Estimates for ideal, clean interfaces

{"formula": "ZrB2(0001) [P6/mmm]/LaZn(110) [Pm-3m] interface", "xc": "estimated r2SCAN+rVV10", "ideal work of separation (W_sep) [J m⁻²]": 3.89}
{"formula": "I4/mcm Ni2B(101) on P-3m1 Tm2O2S(0001)", "xc": "estimated r2SCAN+rVV10", "remark": "this method failed a lab check: work of separation", "ideal work of separation (W_sep) [J m⁻²]": 1.78}
{"formula": "WC(11-20) [P-6m2]/Ba3V2O8(0001) [R-3m] interface", "xc": "estimated r2SCAN+rVV10", "remark": "this method failed a lab check: work of separation", "ideal work of separation (W_sep) [J m⁻²]": 1.53}
{"formula": "Lu(0001) [P63/mmc]/Pd3P2S8(0001) [P-3m1] interface", "xc": "estimated r2SCAN+rVV10", "remark": "this method failed a lab check: work of separation", "ideal work of separation (W_sep) [J m⁻²]": 3.3}